Rough figures, taken from calculations and perturbed at random

With approximate HSE06, we obtain for a pair made of silicon at the zirconium position and niobium at the zirconium position (SiZr–NbZr) in monoclinic zirconia (P21/c) a donor level (+1/0) above Ev of 3.99 eV. With approximate HSE06, we obtain for a pair made of interstitial hydrogen and a strontium-site vacancy (H_i–V_Sr) in antiferrodistortive strontium titanate (remark: sensitive to the host's soft mode; the perfect host can distort, which the reference lacks) an Eb for Fermi energy at mid-gap (isolated defects minus complex) of 0.73 eV.